Machine-learning estimates, not calculations

Calculations on Ir(111) [Fm-3m]/MgAu(111) [Pm-3m] with estimated r2SCAN+rVV10 yield a work of separation of 3.1 J/m².
With estimated r2SCAN+rVV10, we obtain for Ni(001)/TaB(101) (remark: this method has passed no lab check, and failed one on pairs that react) a work of separation of 4.7 J/m².
Calculations on Ta(110) on Sr-ended SrHfO3(010) (orthorhombic perovskite structure) with estimated r2SCAN+rVV10 (remark: this method failed a lab check: a work of adhesion's change between two substrates) yield a work of separation of 1.5 J/m².
Calculations on Fddd TiSi2(010) on P63/mmc Sr(10-10) with estimated r2SCAN+rVV10 yield a work of separation of 1.9 J/m².
With estimated r2SCAN+rVV10, we obtain for ErSb(100) [Fm-3m]/PbTiO3(100) [Pm-3m] (remark: this method failed a lab check: work of separation) a work of separation of 1.2 J/m².
With estimated r2SCAN+rVV10, we obtain for YIr2(111) [Fd-3m]/K2O(111) [Fm-3m] (remark: this method failed a lab check: work of separation) a work of separation of 1.6 J/m².
Calculations on Pm-3m TmAu(111) on P21/c MoO2(010) with estimated r2SCAN+rVV10 yield a work of separation of 2.5 J/m².
With estimated r2SCAN+rVV10, we obtain for Sn(101) [I4_1/amd]/ThSe(100) [Fm-3m] a work of separation of 1.5 J/m².
With estimated r2SCAN+rVV10, we obtain for F-43m LiAlSi(100) on P4/nmm LaOCl(001) a work of separation of 0.8 J/m².
With estimated r2SCAN+rVV10, we obtain for LiPd(10-10) [P-6m2]/KF(100) [Fm-3m] (remark: this method failed a lab check: work of separation) a work of separation of 0.4 J/m².
With estimated r2SCAN+rVV10, we obtain for ThP(100) [Fm-3m]/UO3(100) [Pm-3m] (remark: this method failed a lab check: work of separation) a work of separation of 2.2 J/m².
With estimated r2SCAN+rVV10, we obtain for Cs(110) [Im-3m]/CsPbF3(110) [Pm-3m] (remark: this method failed a lab check: work of separation) a work of separation of 0.3 J/m².
Calculations on K2Se3(010) [Cmc2_1]/KMgF3(100) [Pm-3m] with estimated r2SCAN+rVV10 yield a work of separation of 0.6 J/m².
Calculations on CuAu(101) on Li2CO3(001) (zabuyelite structure) with estimated r2SCAN+rVV10 (remark: this method failed a lab check: a work of adhesion's change between two substrates) yield a work of separation of 0.5 J/m².
With estimated r2SCAN+rVV10, we obtain for P63/mmc Pt2B(0001) on P63/mmc Hf(10-11) a work of separation of 4.9 J/m².
Calculations on I41/amd Sn(100) on P-6m2 MoC(11-20) with estimated r2SCAN+rVV10 yield a work of separation of 2.5 J/m².